Estimates, from a fitted model

Columns: ML-estimated shear modulus G [gigapascals]; ML-estimated heat of formation [eV atom⁻¹]; ML-estimated thermal conductivity [W/(m K)]
Mg1.6Zn0.4Si0.44Sn0.55Bi0.01 = 38.5 -0.21 3.04
Te3Fe2(GeO4)3 = 32.9 -1.46 2.37
titanium manganese palladium carbide Ti6MnPdC4 = 91 -0.77 11.7
Ti2AlC0.69N0.31 = 118 -0.88 29.6
Zr2V2N3 = 126 -1.45 11.9
hafnium niobium boride Hf0.52Nb0.48B2 = 240 -0.94 99
Cs0.8Sc0.2 intermetallic = 1.36 0.07 3.94
SrKH3 = 17.3 -0.48 3.78
orthorhombic zinc cadmium antimonide Zn0.95Cd0.05Sb [Pbca] = 31.1 -0.08 2.69
ruthenium rhodium oxide Ru2RhO = 98 -0.27 38.8
barium calcium arsenide Ba3.75Ca0.25As2.6 = 16.7 -1.25 0.70
Gd2AlNi9 = 66 -0.37 20.6
W5SiO2 = 116 -0.59 11.9
cesium scandium chloride Cs7Sc4Cl19 = 9.1 -2.45 0.86
Ga2Se (gallium(I) selenide) = 24.5 -0.40 13.6
Ti0.87Ta0.13C = 199 -0.96 35.4
Zr0.9Ti0.1C0.94 = 168 -1.05 27.0
SiNi2H2O5 = 52 -1.78 4.73
CCsNaO3 = 15.6 -1.97 0.88
cesium calcium arsenide CsCaAs = 11.1 -1.01 1.29
Mn8Pr3 intermetallic = 31.6 -0.08 2.68
beryllium gallium oxide BeGa2O4 = 107 -2.52 13.2
Sc6V23 intermetallic = 32.1 -0.01 14.3
RbSr intermetallic = 1.97 0.02 14.7
P2S3 = 11.0 -0.25 2.91
Gd2Si3O9 = 51 -3.46 2.82
Al0.8Co6.27Mn0.05W0.88 = 102 -0.10 20.1
TaMoIr intermetallic = 116 -0.35 11.2
YH9C3 = 13.7 -0.29 2.95
MnVMo intermetallic = 94 -0.15 26.5
Mn2Ge0.8Si0.2C = 84 -0.17 8.1
cubic ZnTe2WNi2 [F-43m] = 26.6 -0.23 2.55